Rough figures, taken from calculations and perturbed at random.

Approximate r2SCAN predicts the E(d = 5.45 Å) − E(nearest pair) for q = 0 (lowest found) for the Al(Si)-P(Si) associate in silicon (Si) to be 0.7 eV.
Result for Cl in W at 600 K, approximate r2SCAN level, minimum segregation energy: -3.06 eV.
For vanadium migration by the interstitial mechanism in SnO (P4/nmm, tetragonal, charge +2, unpaired electrons: 3), approximate HSE06 gives the migration barrier within the (0 0 1) plane as 1.0 eV.
We consider the O(C)-Va(C) associate in 4H-silicon carbide, for which the approximate r2SCAN E(d = 4.35 Å) − E(nearest pair) for q = +2 (lowest found) is 1.06 eV.
Applied to a GaAs₁₋ₓPₓ (x = 0.9375)/Al₀.₆₂₅Ga₀.₃₇₅P₀.₉₃₇₅Sb₀.₀₆₂₅ heterostructure (substrate: GaAs₀.₀₆₂₅P₀.₉₃₇₅(001)), approximate HSE06 + SOC gives the valence band offset of GaAs₀.₀₆₂₅P₀.₉₃₇₅ with respect to Al₀.₆₂₅Ga₀.₃₇₅P₀.₉₃₇₅Sb₀.₀₆₂₅ as -0.06 eV.
